We take the ML-estimated κ_L of CaAs2Au4 to be 0.9 W m⁻¹ K⁻¹. We take the ML-estimated κ_L of orthorhombic Y3Ir3.4Rh0.6Sn4 [Immm] to be 3.1 W m⁻¹ K⁻¹. We take the ML-estimated κ_L of Cu0.004Ag0.006Bi2Te2Se to be 0.8 W m⁻¹ K⁻¹.